# Neural-network predictions for known or invented materials (not simulated directly)

When the cesium lithium calcium chloride Cs3Li8Ca4Cl19 in #15 is calculated with ML-r²SCAN+rVV10, the valence-band hole effective mass is 5.5 m_e.
When Ra3HgPtO6 in C2/c is calculated with ML-r2SCAN, the valence-band hole effective mass is 3.16 m_e.
We ran ML-r²SCAN+rVV10 on CsK(OH)2 in #140 and found that its valence-band hole effective mass is 3.9 m_e.
When the sodium silver antimonide Na2AgSb in #63 is calculated with ML-r²SCAN+rVV10, without spin-orbit coupling, averaged at 300 K, over all directions, the average hole effective mass is 0.53 m_e.
When SrNb(BO3)2 in #2 is calculated with ML-r2SCAN, the valence-band hole effective mass is 9.3 m_e.
When the barium strontium oxide BaSr15O16 in #229 is calculated with ML-r²SCAN+rVV10, the valence-band hole effective mass is 1.39 m_e.
We ran ML-r²SCAN+U on the copper ruthenium oxide CuRu2O6 in #60 and found that its valence-band hole effective mass is 3.6 m_e.
When LiAgTiF6 in R3m is calculated with ML-r²SCAN+rVV10, the valence-band hole effective mass is 16.9 m_e.
When Ge4H8N4O2 in #2 is calculated with ML-r²SCAN+rVV10, the valence-band hole effective mass is 1.30 m_e.
We ran ML-r2SCAN on Cs4H8PdRu2 in P-1 and found that its valence-band hole effective mass is 12.0 m_e.
When HgAg2GeF8 in #158 is calculated with ML-r2SCAN, the valence-band hole effective mass is 13.5 m_e.
We ran ML-r2SCAN on Ba2SnO4 in P42/ncm and found that its valence-band hole effective mass is 3.7 m_e.
We ran ML-r2SCAN on RbMg2P3O10 in #60 and found that its valence-band hole effective mass is 10.6 m_e.
We ran ML-r²SCAN+rVV10 on Be4AlC2HS in #186 and found that its valence-band hole effective mass is 0.86 m_e.
We ran ML-r²SCAN+rVV10 on BaGa2PbO6 in C2/c and found that its valence-band hole effective mass is 3.8 m_e.
We ran ML-r²SCAN+rVV10 on Sc2Te2Se in #43 and found that its valence-band hole effective mass is 0.34 m_e.
When the barium aluminum telluride Ba2Al2Te5 in #41 is calculated with ML-r2SCAN, the valence-band hole effective mass is 0.94 m_e.
When RbNaAgF3 in R3m is calculated with ML-r²SCAN+rVV10, the valence-band hole effective mass is 6.7 m_e.
When Sc2Sn2Te5 in Cm is calculated with ML-r²SCAN+rVV10, the valence-band hole effective mass is 0.295 m_e.
When Sr2CuCrO3Se in #2 is calculated with ML-r2SCAN, the valence-band hole effective mass is 2.58 m_e.
We ran ML-r2SCAN on Sr2LaAlO5 in C2 and found that its valence-band hole effective mass is 3.03 m_e.
We ran ML-r2SCAN on BaNb3Al3O12 in P21 and found that its valence-band hole effective mass is 7.8 m_e.
We ran ML-r²SCAN+rVV10 on AlSnBrCl4 in #12 and found that its valence-band hole effective mass is 1.45 m_e.
When the silver zinc gallium fluoride AgZnGaF6 in #9 is calculated with ML-r2SCAN, the valence-band hole effective mass is 11.0 m_e.
We ran ML-r²SCAN+rVV10 on CsRbNa2Y4Se8 in #63 and found that its valence-band hole effective mass is 0.95 m_e.
We ran ML-r²SCAN+rVV10 on LiIn7Se10S in P-1 and found that its valence-band hole effective mass is 1.07 m_e.
When the cesium magnesium fluoride Cs3MgF5 in #140 is calculated with ML-r2SCAN, the valence-band hole effective mass is 3.6 m_e.
We ran ML-r2SCAN on Pb5Rh(SO3)4Cl4 in #15 and found that its valence-band hole effective mass is 8.7 m_e.
We ran ML-r²SCAN+rVV10 on the potassium zirconium niobium bromide K10Zr2Nb3Br30 in #163 and found that its valence-band hole effective mass is 12.2 m_e.
We ran ML-r²SCAN+U on BiNi2LaO6 in R3 and found that its valence-band hole effective mass is 4.5 m_e.
We ran ML-r2SCAN on SrSn(AsO4)2 in C2/c and found that its valence-band hole effective mass is 3.5 m_e.
We ran ML-r²SCAN+rVV10 on Pb3(PO4)2 in #166 and found that its valence-band hole effective mass is 1.73 m_e.